* Ni2TaMoO6 [Pmma]: ML-r²SCAN+U shifted to the HSE06 gap energy at which direct absorption first reaches 10 per micrometre 2.98 eV
* orthorhombic C$_4$H$_8$N$_2$O$_4$ [Pbca]: ML-r²SCAN+rVV10 shifted to the HSE06 gap energy at which direct absorption first reaches 10 per micrometre 6.67 eV
* tetragonal Na$_2$TiCl$_4$F [P4/mmm]: ML-r²SCAN+U+rVV10 shifted to the HSE06 gap energy at which direct absorption first reaches 10 per micrometre 5.24 eV
* monoclinic Bi(PO$_3$F)(IO$_3$) [P2$_1$/c]: ML-r²SCAN+rVV10 shifted to the HSE06 gap energy at which direct absorption first reaches 10 per micrometre 5.02 eV
* FrH2PO4 [P21/m]: ML-r²SCAN shifted to the HSE06 gap energy at which direct absorption first reaches 10 per micrometre 8.81 eV
* monoclinic BaCl$_2$Si$_2$O$_8$ [C2/c]: ML-r²SCAN shifted to the HSE06 gap energy at which direct absorption first reaches 10 per micrometre 7.32 eV
* triclinic Si$_{16}$H$_{24}$I$_2$N$_4$O$_2$Po$_2$ [P-1]: ML-r²SCAN+rVV10 shifted to the HSE06 gap energy at which direct absorption first reaches 10 per micrometre 3.17 eV
* Ti3Pb2S10 [Cmm2]: ML-r²SCAN shifted to the HSE06 gap energy at which direct absorption first reaches 10 per micrometre 1.71 eV
* monoclinic C$_{17}$H$_{13}$IO$_2$ [P2$_1$]: ML-r²SCAN+rVV10 shifted to the HSE06 gap energy at which direct absorption first reaches 10 per micrometre 3.75 eV
* orthorhombic FrTlNpTe$_3$ [Cmcm]: ML-r²SCAN+rVV10 shifted to the HSE06 gap energy at which direct absorption first reaches 10 per micrometre 1.66 eV
* CsRbCuBr4 [P21/m]: ML-r²SCAN+rVV10 shifted to the HSE06 gap energy at which direct absorption first reaches 10 per micrometre 1.84 eV
* monoclinic magnesium chromate [P2$_1$/c]: ML-r²SCAN shifted to the HSE06 gap energy at which direct absorption first reaches 10 per micrometre 4.09 eV